Machine-learning estimates, not calculations

According to surrogate r2SCAN+rVV10, P4₁2₁2 Ti₅Si₄(001) with a Pmmn RuB₂(001) overlayer has an ideal work of separation (W_sep) of 4.62 J/m2.

According to surrogate r2SCAN+rVV10, Pm-3m LuMg(110) on P-31m Ta2N(0001) has an ideal work of separation (W_sep) of 3.84 J/m2.

According to surrogate r2SCAN+rVV10, Pm-3m BaNbO3(100) on R-3 Pd20Te7(01-12) has an ideal work of separation (W_sep) of 2.01 J/m2.

At the surrogate r2SCAN+rVV10 level, P6₃/mmc Zr₂InN(0001) with a R3m NiS(101̄1) overlayer shows an ideal work of separation (W_sep) of 3.99 J/m2.

At the surrogate r2SCAN+rVV10 level, P4132 Ta3Al2C(100) on Fm-3m TaN(100) shows an ideal work of separation (W_sep) of 3.95 J/m2.

According to surrogate r2SCAN+rVV10, Si₃N₄(101̄0) (α-silicon nitride type) covered by Al(111) (remark: this method failed its lab check) has a separation work of 2.56 J/m2.

At the surrogate r2SCAN+rVV10 level, Fm3̄m CoSi₂(111) with a Pm3̄m YAg(111) overlayer shows an ideal work of separation (W_sep) of 2.79 J/m2.

According to surrogate r2SCAN+rVV10, P6/mmm AlB2(0001) on F-43m NbFeSb(110) (remark: this method failed a lab check: work of separation) has an ideal work of separation (W_sep) of 2.92 J/m2.

According to surrogate r2SCAN+rVV10, R3̄m PtCoO₂(0001) with a Pm3̄n Mo₃Si(100) overlayer has an ideal work of separation (W_sep) of 6.16 J/m2.

According to surrogate r2SCAN+rVV10, P4/mmm BaNb₄O₆(001) with a Pm3̄m Ti₃InN(100) overlayer has an ideal work of separation (W_sep) of 3.59 J/m2.

According to surrogate r2SCAN+rVV10, Pm3̄m ScAl₃(110) with a P6/mmm MgB₂(101̄0) overlayer has an ideal work of separation (W_sep) of 3.5 J/m2.

According to surrogate r2SCAN+rVV10, Pm3̄m YB₆(111) with a Pm3̄m YPt₃(110) overlayer has an ideal work of separation (W_sep) of 3.32 J/m2.

At the surrogate r2SCAN+rVV10 level, Fm-3m ScSb(100) on P4/nmm PbBrF(001) (remark: this method failed a lab check: work of separation) shows an ideal work of separation (W_sep) of 0.63 J/m2.

According to surrogate r2SCAN+rVV10, Fm3̄m Xe(110) with an I4₁/amd Mo₂N(101) overlayer (remark: this method failed a lab check: work of separation) has an ideal work of separation (W_sep) of 0.33 J/m2.

According to surrogate r2SCAN+rVV10, I4/mcm RbN₃(112) with a R3m CsGeI₃(112̄0) overlayer has an ideal work of separation (W_sep) of 0.19 J/m2.

At the surrogate r2SCAN+rVV10 level, F4̄3m GaP(110) with a P6̄m2 WN(0001) overlayer (remark: this method failed a lab check: work of separation) shows an ideal work of separation (W_sep) of 3.38 J/m2.

At the surrogate r2SCAN+rVV10 level, I4/mcm V₅Si₃(110) with a P6₃/mmc Ru(0001) overlayer shows an ideal work of separation (W_sep) of 5.69 J/m2.

According to surrogate r2SCAN+rVV10, F-43m NiMnSb(111) on Pm-3m Ti3AlN(100) has an ideal work of separation (W_sep) of 3.08 J/m2.

At the surrogate r2SCAN+rVV10 level, P4/nmm Ba₂OTe(001) with an I4/m Ti₅Te₄(110) overlayer (remark: this method failed a lab check: work of separation) shows an ideal work of separation (W_sep) of 0.4 J/m2.

According to surrogate r2SCAN+rVV10, I4/m CsAgO(110) on P-3m1 Sm2O2Se(01-11) has an ideal work of separation (W_sep) of 0.54 J/m2.

At the surrogate r2SCAN+rVV10 level, Pm3̄n Nb₃Au(111) with a Cmcm FeAl₆(001) overlayer shows an ideal work of separation (W_sep) of 4.09 J/m2.

According to surrogate r2SCAN+rVV10, F4̄3m BAs(110) with an I4/mcm CuAl₂(110) overlayer (remark: this method failed a lab check: work of separation) has an ideal work of separation (W_sep) of 1.53 J/m2.

At the surrogate r2SCAN+rVV10 level, Fd-3m LaPt2(111) on Pnma GeS(100) (remark: this method failed a lab check: work of separation) shows an ideal work of separation (W_sep) of 1.65 J/m2.

According to surrogate r2SCAN+rVV10, Fm-3m Pt(110) on Pm-3m TmIn3(100) has an ideal work of separation (W_sep) of 4.18 J/m2.